## iridium (Fm-3m, No. 225), dilute Ga impurity
ML-r2SCAN meta-GGA results
enthalpy of solution from the pure element: -0.46 eV

## R-3m Sr3V2O8(0001) on C2/c Nb2O5(100)
ML-r²SCAN+rVV10 results
remark: this method failed a lab check
work of separation: 0.94 J m-2

## TaNb6Al (Pm-3), (111) surface
ML-r2SCAN meta-GGA results
work function: 3.75 eV

## Ta5Si3/AlP(001) interface
ML-r²SCAN with HSE06 band edges results
remark: this method failed a lab check
n-type barrier height: 0.63 eV

## 1L WSe2–Mg0.8Y0.2Ru2.3 interface
ML-r²SCAN with hybrid band edges results
remark: a learned potential made the glass; this method failed a lab check
conduction band step from the semiconductor to the insulator: 0.97 eV

## Al7BAs8 (P3m1, No. 156)
ML-r2SCAN meta-GGA results
static relative permittivity: 10.7

## La6MgAl3SbSe13 (P3)
ML-HSE06 hybrid DFT results
estimated energy band gap: 2.22 eV

## HfAl13Co4Cu (P4mm), (110) surface
ML-r2SCAN meta-GGA results
surface energy γ: 1.68 J m-2

## platinum tin vanadium selenide Pt2SnVSe6 (P1, No. 1)
ML-r²SCAN+rVV10 results
estimated energy band gap: 0.00 eV

## Ni-W-Co compound Ni2WCo (P4/mmm, No. 123)
ML-r2SCAN meta-GGA results
shear modulus: 108 GPa

## Ge2CuCd (I4/mmm, No. 139)
ML-r2SCAN meta-GGA results
enthalpy of formation: 0.20 eV per atom

## Ca9In3SiSnBi4 (R3m, No. 160)
ML-r²SCAN+rVV10 results
bare plasma frequency ω_pl: 1.98 eV

## LaPt2/F-terminated diamond(100) interface
ML-r2SCAN meta-GGA results
interfacial energy per unit area (γ_int): -2.77 J m-2

## Li-Mg-Pb compound Li5MgPb3 (P63/mcm, No. 193), (10-12) facet
ML-RPBE results
RPBE E_ad(OH): -1.50 eV

## KPaTl2ClF13 (I-4m2), (001) surface
ML-r2SCAN meta-GGA results
valence band maximum below the vacuum level: 8.85 eV

## TiPdGe on InP(001)
ML-r2SCAN meta-GGA results
interfacial energy per unit area (γ_int): 0.46 J m-2

## AlxGa1−xSb (x = 0.9375)/In0.75Al0.0625Ga0.1875As0.375Sb0.625 interface grown on In0.75Al0.25Sb(001)
ML-HSE06 with spin–orbit coupling results
remark: this method failed a lab check
valence band step from the second layer to the first layer: -0.18 eV

## Ba2GaIrO (P-1)
ML-r²SCAN+rVV10 results
bulk modulus K: 49.2 GPa

## strontium gold telluride Sr2AuTe (Pmmm, No. 47)
ML-r²SCAN+rVV10 results
estimated energy band gap: 0.00 eV

## Tl4TeSe5(10-1) surface (P-1, No. 2)
ML-r²SCAN+rVV10 results
surface energy γ: 0.28 J m-2

## Hg0.25Cd0.75Se0.0625Te0.9375/Hg0.5625Mg0.4375Te on CdTe(001)
ML-HSE06 with spin–orbit coupling results
remark: this method failed a lab check
valence band step from the second layer to the first layer: 0.11 eV

## amorphous Fe67Ni17B10Ta6
ML-r2SCAN meta-GGA results
remark: a learned potential made the glass; the modulus is about 15% above a fully relaxed glass's
tensile modulus: 151 GPa

## V4Mo3Fe (Amm2), (110) surface
ML-r2SCAN meta-GGA results
adsorption energy E_ads of Cl at the r2SCAN level: -2.40 eV

## B2O3(01−11) with a Na(110) overlayer
ML-r²SCAN+rVV10 results
remark: this method failed a lab check
work of separation: 0.27 J m-2

## nickel molybdenum oxide Ni2MoO5 (P21/c, No. 14), (21-1) facet
ML-r²SCAN+rVV10 results
valence band maximum below the vacuum level: 6.60 eV

## barium cobalt oxide Ba2CoO4 (Pnma, No. 62), vacancy on the O sublattice (VO)
ML-r²SCAN with HSE06 band edges results
remark: further charges may be stable
charge-state transition level (0/1-) referenced to the VBM: 2.74 eV

## largely disordered MgRu on top of ZrO2, interfacial oxygen 7 nm⁻²
ML-r2SCAN meta-GGA results
remark: a learned potential made the glass; this method failed a lab check
effective work function of the metal on the dielectric: 3.80 eV

## potassium magnesium zirconium fluoride KMgZrF7 (C2/c, No. 15), T/K = 300
ML-r2SCAN meta-GGA results
isotopically pure lattice thermal conductivity: 1.33 W m-1 K-1

## amorphous Al76Se24 oxynitride with 28% N
ML-HSE06 hybrid DFT results
remark: a learned potential made the glass
estimated band gap including tail states: 3.76 eV

## I4/mmm Gd2BiO2(103) deposited on I4/mmm Nd2O2Te(103)
ML-r²SCAN+rVV10 with HSE06 band edges results
remark: this method failed a lab check; 4f levels left out
n-type barrier height: 0.96 eV

## RbLaSe2O8 (C2/m, No. 12)
ML-HSE06 hybrid DFT results
high-frequency relative permittivity: 2.55

## La3Bi5O8I4F4 (P4mm, No. 99)
ML-r²SCAN+rVV10 results
bulk modulus K: 55 GPa